Machine-learning estimates, not calculations

[ML-estimated r2SCAN+rVV10] cubic VH2 (110) on eulytine-type Bi4Ge3O12 (110) (remark: this method failed a lab check: work of separation): work of separation = 1.67 J/m²
[ML-estimated r2SCAN+rVV10] trigonal Ta2C (01-11) on tetragonal Sn (100): work of separation = 2.42 J/m²
[ML-estimated r2SCAN+rVV10] P63/mmc Ti2GaN(0001) on I4/mmm Y2BiO2(103): work of separation = 2.69 J/m²
[ML-estimated r2SCAN+rVV10] cubic Laves phase NdPt2 (100) on cubic Laves phase ZrW2 (100): work of separation = 5.12 J/m²
[ML-estimated r2SCAN+rVV10] rhombohedral Bi4Se3 (0001) on trigonal Sb2Te (0001): work of separation = 0.48 J/m²
[ML-estimated r2SCAN+rVV10] Im-3m W(100) on Cmce Ba5Sb4(100) (remark: this method failed a lab check: work of separation): work of separation = 2.22 J/m²
[ML-estimated r2SCAN+rVV10] B1 KF (100) on orthorhombic RuAs2 (010): work of separation = 0.24 J/m²
[ML-estimated r2SCAN+rVV10] A15 W (110) on cubic TiCoSb (110) (remark: this method failed a lab check: work of separation): work of separation = 3.8 J/m²
[ML-estimated r2SCAN+rVV10] face-centered cubic Ac (100) on α-Al (111): work of separation = 1.85 J/m²
[ML-estimated r2SCAN+rVV10] trigonal SiTe2 (10-10) on rhombohedral RbYS2 (10-14) (remark: this method failed a lab check: work of separation): work of separation = 0.3 J/m²
[ML-estimated r2SCAN+rVV10] tetragonal MoSi2 (110) on orthorhombic Cu2SnTe3 (101): work of separation = 1.64 J/m²
[ML-estimated r2SCAN+rVV10] Ti (0001)–VSi2 (0001) interface (remark: this method has passed no lab check, and failed one on pairs that react): work of separation = 4.67 J/m²